compound; symmetry; system; functional; remark; result
rhombohedral Ba9Sr3Pm2Fe2; R-3; -; ML-r²SCAN; 4f moments left out; spin polarization at EF -3 %
Nd2HfO5; C2/c; -; ML-r²SCAN; -; 13 component of the elastic stiffness tensor in Voigt notation 101 GPa
CaAl6; P4/nbm; -; ML-r²SCAN; -; K 63 GPa
orthorhombic HfZrO4; Cmmm; native oxygen interstitial (O_i); ML-HSE; further charges may be stable; (+/0) thermodynamic transition level below the conduction band edge 4.66 eV